# Approximate values from a learned model for materials that may not exist

We ran ML-r²SCAN on Cu2MnZn3 (P6_3/mmc, hexagonal) and found that its largest atomic moment is 3.82 μB.